A fitted model's guesses:

## a-Ga0.21Se0.79
ML-r2SCAN+D3 results
remark: a learned potential made the glass
predicted band gap excluding tail states: 1.3 eV

## Li16Th2Cd2Se13S (space group R-3), (0001) surface
ML-r²SCAN results
surface energy γ: 0.3 J m⁻²

## monoclinic MgZr2Nb4In2Au3 (space group Pm, monoclinic), neutral Nb vacancy, Nb-rich regime
ML-r²SCAN results
defect formation enthalpy ΔH_f: 1.5 eV

## monoclinic Ba6Al12O23(O2) (space group C2, monoclinic)
ML-r²SCAN results
shear modulus: 42 GPa

## Ni4Ca4Mn7TiO24 (space group Cm)
ML-r2SCAN+U results
effective mass (holes): 2.3 m0

## Ta2O5 (space group P1)
ML-r²SCAN results
average electron effective mass: 1.5 m0

## orthorhombic DyCrSe3 (space group Pnma, orthorhombic)
ML-r2SCAN+rVV10 results
isotropic average of the lattice thermal conductivity tensor at room temperature without isotopic disorder (phonon Boltzmann equation, r2SCAN meta-GGA): 2.6 W/(m K)

## a-As0.29Sb0.05Te0.42S0.24
ML-HSE results
remark: a learned potential made the glass
predicted band gap excluding tail states: 1.6 eV

## orthorhombic CeAuC2 (space group Cmcm, orthorhombic)
ML-r²SCAN results
compression modulus: 113 GPa

## trigonal silver subfluoride (10-10)/β-CoO2H2(0001)
ML-r2SCAN+rVV10 with HSE06 band edges results
remark: this method failed a lab check
electron barrier height: 2.8 eV

## monoclinic KCuMnS3 (space group P2_1/m, monoclinic)
ML-r²SCAN results
shear modulus: 21 GPa

## BaSc2Ge3O10 (space group P21/m), Ba on Sc's site
ML-DD-RSH-CAM results
remark: further charges may be stable
(0/+) level relative to the valence band maximum: 1.7 eV

## In0.8125Ga0.1875As0.875Sb0.125/AlGaSb (75% Al) heterostructure, (001) orientation, at the in-plane lattice constant of Al0.4375Ga0.5625As0.25Sb0.75
ML-HSE06+SOC results
remark: this method failed a lab check
band offset VBM(first layer) − VBM(second layer): -0.2 eV

## coloradoite (mercury(II) telluride), Te interstitial migration, path: the easiest
ML-r2SCAN+rVV10 on a learned potential's paths results
migration barrier: 0.1 eV

## amorphous La92Ti8 oxide
ML-r2SCAN+rVV10 results
remark: a learned potential made the glass
density: 6.1 g/cm3

## CsRbAgIn3Te6 (space group C2/c), (100) surface
ML-RPBE results
OH adsorption energy using the revised PBE functional of Hammer, Hansen and Nørskov: 0.8 eV

## TiIr on an indium phosphide (110) substrate
ML-r²SCAN results
interfacial energy γ: 0.5 J m⁻²

## Sc3CSb2 (space group Immm), (105) surface
ML-r²SCAN results
WF: 4.2 eV

## amorphous In72As17Si11 oxide
ML-r2SCAN+rVV10 results
remark: a learned potential made the glass
formation energy: -1.9 eV per atom

## In0.25Al0.5625Ga0.1875N/AlGaN (12.5% Al) heterostructure, (0001) orientation, at the in-plane lattice constant of AlN
ML-HSE06+SOC results
remark: this method failed a lab check
band offset VBM(first layer) − VBM(second layer): 0.0 eV

## a-Sc0.6Mg0.4O1.3/4H-SiC gate stack
ML-r2SCAN with hybrid band edges results
remark: a learned potential made the glass; this method failed a lab check
conduction band offset (barrier for electrons): 0.6 eV

## orthorhombic TiAuSi (space group Pnma, orthorhombic)
ML-r²SCAN results
compression modulus: 154 GPa

## ZnBe2O3 (space group Imm2), interstitial O, in the growth that favours it most
ML-r2SCAN with HSE06 band edges results
remark: further charges may be stable
formation energy (E_F = E_g/2): 3.4 eV

## a-Si0.76La0.16Y0.08O1.88
an ML model of a learned potential results
density: 3.1 g/cm3

## cubic BaZn4S5(111) slab (space group I23, cubic)
ML-r2SCAN+rVV10 results
ionization potential: 5.4 eV

## monoclinic Y2Ga3N5 (space group Cm, monoclinic)
ML-r²SCAN results
isotropic average of the lattice thermal conductivity tensor at room temperature without isotopic disorder (phonon Boltzmann equation, r2SCAN meta-GGA): 10 W/(m K)

## rhombohedral cesium dichloroiodide (10-11) deposited on cubic hafnium nitride (100)
ML-r2SCAN+rVV10 results
remark: this method failed a lab check
interface separation energy: 1.8 J m⁻²

## hexagonal Nd3AgSiS7 (space group P6_3, hexagonal)
ML-r²SCAN results
shear modulus: 36 GPa

## hexagonal beryllium oxide (10-10) deposited on bcc radium(100)
ML-r2SCAN+rVV10 results
remark: this method failed a lab check
interface separation energy: 0.7 J m⁻²

## molybdenum mononitride on a silicon(111) substrate, with Al segregation
ML-r2SCAN with HSE06 band edges results
remark: this method failed a lab check
electron barrier height: 0.5 eV

## orthorhombic Ba2CaS3 (space group Immm, orthorhombic), T = 300 K
ML-r2SCAN+rVV10 results
κ_L (isotopically pure): 4 W/(m K)

## PbLaCuS3 (space group Pnma)
ML-r2SCAN+rVV10 results
remark: without LO-TO splitting
highest optical phonon frequency at Γ: 300 1/cm